Task: estimate the ML-r²SCAN+rVV10 result for NpSc2Cs2S6 (No. 12).
Answer: first moment of the normalized phonon density of states 181 cm^-1

Q: What does ML-r²SCAN+U give for MoCr2Sc5O13 (No. 5)?
A: The first moment of the normalized phonon density of states is 385 cm^-1.

Q: What does ML-r²SCAN give for Cd4Ga9AgTe18 (P3)?
A: The first moment of the normalized phonon density of states is 117 cm^-1.

Q: What does ML-r²SCAN give for TiIrGe (Pnma)?
A: The first moment of the normalized phonon density of states is 175 cm^-1.

Task: estimate the ML-r²SCAN result for TaTi2Ga2Pd3Au (Cm).
Answer: first moment of the normalized phonon density of states 159 cm^-1

Task: estimate the ML-r²SCAN+rVV10 result for SrSe (No. 225).
Answer: first moment of the normalized phonon density of states 120 cm^-1

Q: What does ML-r²SCAN give for CaSiF6 (No. 194)?
A: The first moment of the normalized phonon density of states is 361 cm^-1.

Task: estimate the ML-r²SCAN result for Fe2Co2Pt (No. 139).
Answer: first moment of the normalized phonon density of states 191 cm^-1

Task: estimate the ML-r²SCAN result for Ag6SeGeS6 (No. 146).
Answer: first moment of the normalized phonon density of states 154 cm^-1

Q: What does ML-r²SCAN+rVV10 give for Hg3AlMn2ScS8 (No. 4)?
A: The first moment of the normalized phonon density of states is 198 cm^-1.

Task: estimate the ML-r²SCAN result for CuFe (No. 194).
Answer: first moment of the normalized phonon density of states 184 cm^-1

Q: What does ML-r²SCAN give for Ti3Si4 (No. 71)?
A: The first moment of the normalized phonon density of states is 287 cm^-1.

Q: What does ML-r²SCAN give for CrTlO4F (No. 12)?
A: The first moment of the normalized phonon density of states is 356 cm^-1.

Q: What does ML-r²SCAN+U give for Ni4CdO8 (No. 166)?
A: The first moment of the normalized phonon density of states is 418 cm^-1.

Task: estimate the ML-r²SCAN result for Ge3MgN3 (No. 176).
Answer: first moment of the normalized phonon density of states 346 cm^-1

Task: estimate the ML-r²SCAN+U result for Cr2ZnBaO8 (No. 148).
Answer: first moment of the normalized phonon density of states 387 cm^-1

Task: estimate the ML-r²SCAN result for HgBiO3 (No. 14).
Answer: first moment of the normalized phonon density of states 254 cm^-1

Q: What does ML-r²SCAN give for MnIn6Cu5Sn2As (P-62m)?
A: The first moment of the normalized phonon density of states is 115 cm^-1.

Q: What does ML-r²SCAN give for Sr3Ge3TeSe2S3 (C2/c)?
A: The first moment of the normalized phonon density of states is 142 cm^-1.

Q: What does ML-r²SCAN+rVV10 give for ScBr3 (R-3)?
A: The first moment of the normalized phonon density of states is 136 cm^-1.

Q: What does ML-r²SCAN give for MoN2 (No. 187)?
A: The first moment of the normalized phonon density of states is 544 cm^-1.

Q: What does ML-r²SCAN give for Ag2BaSe2 (No. 139)?
A: The first moment of the normalized phonon density of states is 90 cm^-1.

Task: estimate the ML-r²SCAN+rVV10 result for HgBeGe2As4 (No. 146).
Answer: first moment of the normalized phonon density of states 201 cm^-1

Task: estimate the ML-r²SCAN result for PtSrO3 (No. 62).
Answer: first moment of the normalized phonon density of states 310 cm^-1